ML estimates for materials that may not exist:

ML-DFT (r2SCAN) run on Si2BSb (I-42d) finished: bulk modulus B = 97 GPa
ML-r²SCAN+rVV10 run on C18H13F2P3OS (P-1) finished: E_f = -0.17 eV atom⁻¹
ML-r²SCAN on a learned potential's paths run on LaMgNi2 (Amm2), Ni migration by the vacancy mechanism, path: the easiest finished: migration energy ΔEm = 0.67 eV
ML-r²SCAN+rVV10 run on LiBiSe2 (P41212) finished: predicted electronic band gap = 1.08 eV
ML-DFT (r2SCAN) run on Ni (P63/mmc), isolated Sn solute atom finished: solution enthalpy referenced to the pure solute element = 0.02 eV
ML-r²SCAN and r²SCAN+rVV10 run on KSbTe2 (P-1) finished: static k value = 21.6
ML-DFT (r2SCAN) run on Y3Nb11Hg3O19(111) surface (P1) finished: surface energy = 1.03 J/m²
ML-r²SCAN+rVV10 with HSE06 band edges run on 1L-MoTe2 contacted by Tl (10-10) (remark: this method failed a lab check) finished: electron injection barrier = 0.37 eV
ML-r²SCAN+rVV10 with HSE06 band edges run on Au (111) on top of CaS (100) (remark: this method failed a lab check) finished: electron injection barrier = 1.53 eV
ML-r²SCAN+rVV10 run on MoSe2 (0001) grown on monoclinic Ga2O3 (100) (remark: this method failed a lab check) finished: separation work = 0.41 J/m²
ML-DFT (r2SCAN) run on Zn2SiO4(110) surface (I-42m) finished: surface energy = 1.03 J/m²
ML-r²SCAN+U run on Mg3Ni3MnO8 (C2/m) finished: average electron effective mass = 2.20 m0
ML-r²SCAN and HSE06 run on Tm3LuNb3CuO15 (Cm) finished: static k value = 25.4
ML-DFT (r2SCAN) run on Sb2O3(SeO4)2 (C2/c) finished: hole effective mass = 8.9 m0
ML-DFT (r2SCAN) run on In (P4132), isolated W solute atom finished: solution enthalpy referenced to the pure solute element = 2.99 eV
ML-hybrid DFT (HSE06) run on KRbTe (Pnma), Sr dopant on a Rb site (remark: further charges may be stable) finished: trap level Et − Ev (+/0) = 2.89 eV
ML-r²SCAN+rVV10 run on La2MnZrS6 (P21/c), temperature: 300 finished: isotopically pure average lattice thermal conductivity at room temperature (r2SCAN, BTE) = 1.55 W m⁻¹ K⁻¹
ML-DFT (r2SCAN) run on SrThN2(100) surface (P21/c), from the bulk band edges finished: valence band maximum below the vacuum level = 2.30 eV
ML-DFT (r2SCAN) run on ZrPdZn(021) surface (Immm) finished: E_vac − EF = 3.91 eV
ML-r²SCAN+rVV10 with HSE06 band edges run on monolayer GaSe on Td-MoTe2 (remark: this method failed a lab check) finished: electron injection barrier = 1.35 eV
ML-DFT (r2SCAN) run on Ac2La3VO10 (C222) finished: E_f = -3.53 eV atom⁻¹
ML-PBEsol with spin–orbit coupling run on Mn2FeSi6 (C2/m) finished: intrinsic resistivity at 300 K = 77 μΩ-cm
ML-DFT (r2SCAN) run on NaTbP2S6 (P-1), (101) surface, from the bulk band edges (remark: 4f levels left out) finished: valence band maximum below the vacuum level = 6.09 eV
ML-r²SCAN+D4 run on Bi2TeS2(100) surface (Pnma) finished: valence band maximum below the vacuum level = 5.47 eV